These calculated values have been blurred a little, so none is exact.

Method: approximate r²SCAN (Ansatz, unrelaxed, k points: 4); property: ΔE_seg (bulk reference); structure: sample 4 of Si0.5Ge0.5 contacted by amorphous Ni0.50(Si,Ge)0.50 with the Si atom at site 1 of plane 2 (adjacent to 3 Ge and 1 Si) replaced by P; value: -0.99 eV.
Turning to Se substituting for Si in atomic layer 1 of the interface between amorphous Ti0.50Si0.50 and Si (site 2, coordinated by 2 Ti and 3 Si, sample 13), the approximate HSE06 with spin–orbit coupling ΔE_seg (bulk reference) amounts to -1.4 eV.
Within the approximate r²SCAN (Ansatz, unrelaxed) approximation, the ΔE_seg (bulk reference) for B in a void of the film (site 3, with 3 Ti, 3 Ge and 1 Si as neighbours) at a contact of amorphous Ti0.50(Si,Ge)0.50 on Si0.5Ge0.5, sample 3 takes the value -1.2 eV.
Result for As substituting for Si in atomic layer 1 of the interface between amorphous Ti0.50Si0.50 and Si (site 1, coordinated by 3 Ti and 3 Si, sample 11), approximate r²SCAN (VASP, relaxed) level, ΔE_seg (bulk reference): about -0.93 eV.
The entry for Ga in a void on the film side of the a-Ti0.50Ge0.50/Ge interface (sample 1, site 2, coordinated by 1 Ti and 5 Ge) records the approximate HSE06 with spin–orbit coupling ΔE_seg (bulk reference) as about 0.1 eV.
Entry for sample 3 of Si0.5Ge0.5 contacted by amorphous Ti0.50(Si,Ge)0.50 with the Si atom at site 2 of plane 2 (adjacent to 2 Ge and 2 Si) replaced by In: approximate HSE06 with spin–orbit coupling ΔE_seg (bulk reference) = about -1.2 eV.
Based on approximate r²SCAN (VASP, relaxed, k points: 4), the ΔE_seg (bulk reference) for sample 13 of Si0.5Ge0.5 contacted by amorphous Ti0.50(Si,Ge)0.50 with the Si atom at site 1 of plane 1 (adjacent to 2 Ge and 2 Si) replaced by B is estimated at about -0.54 eV.
Q: What is the approximate HSE06 with spin–orbit coupling ΔE_seg (bulk reference) for C_Ge in the film at the a-Ni0.50Ge0.50/Ge interface (sample 1, site 3, neighbors: 1 Ni, 3 Ge)? A: -0.86 eV.
The ΔE_seg (bulk reference) obtained with approximate HSE06 with spin–orbit coupling for S substituting for Si in atomic layer 1 of the interface between amorphous Ti0.50Si0.50 and Si (site 2, coordinated by 2 Ti and 3 Si, sample 13) is -1.52 eV.
Modelling sample 4 of Si0.5Ge0.5 contacted by amorphous Ni0.50(Si,Ge)0.50 with the Si atom at site 1 of plane 2 (adjacent to 3 Ge and 1 Si) replaced by P with approximate r²SCAN (Ansatz, unrelaxed, k points: 2), one finds that the ΔE_seg (bulk reference) is -0.81 eV.
Estimated ΔE_seg (bulk reference) for sample 4 of Si0.5Ge0.5 contacted by amorphous Ti0.33(Si,Ge)0.67 with the Si atom at site 1 of plane 4 (adjacent to 1 Ge and 3 Si) replaced by S (approximate r²SCAN (Ansatz, on VASP's structure, k points: 4)): -0.3 eV.
Going by approximate r²SCAN (VASP, relaxed, force limit: 0.01), the ΔE_seg (bulk reference) for the Ga-doped a-Ti0.50(Si,Ge)0.50/Si0.5Ge0.5 contact (sample 1, dopant on Ge site 3 in plane 4, with 2 Ge and 2 Si neighbors) should be -0.28 eV.
When Sb for Si in plane 2 (site 4, with 4 Si as neighbours) at a contact of amorphous Mo0.33Si0.67 on Si, sample 2 is treated with approximate r²SCAN (Ansatz, unrelaxed, k points: 2, spin orbit: False), the ΔE_seg (bulk reference) is about -0.8 eV.
This section concerns Sb for Si in plane 4 (site 6, with 4 Si as neighbours) at a contact of amorphous Ti0.50Si0.50 on Si, wide sample 6, whose ΔE_seg (bulk reference) in approximate r²SCAN (VASP, relaxed, k points: 3, spin orbit: False) is -0.34 eV.
With exchange and correlation described by approximate HSE06 (Ansatz, unrelaxed), the ΔE_seg (bulk reference) for Al replacing Si in the amorphous Ti0.50(Si,Ge)0.50 contact film on Si0.5Ge0.5 (site 11, 7 Ti and 3 Si neighbors, wide sample 3) is -0.89 eV.
If approximate r²SCAN (VASP, relaxed) is used for S substituting for Si in atomic layer 2 of the interface between amorphous Co0.50Si0.50 and Si (site 4, coordinated by 1 Co and 4 Si, sample 2), the resulting ΔE_seg (bulk reference) is -1.29 eV.
The approximate HSE06 with spin–orbit coupling ΔE_seg (bulk reference) for the P-on-Ge substitutional defect with 4 Ti and 2 Ge neighbours in the amorphous Ti0.33(Si,Ge)0.67 overlayer on Si0.5Ge0.5 (contact sample 1, site 7) is about -1.5 eV.
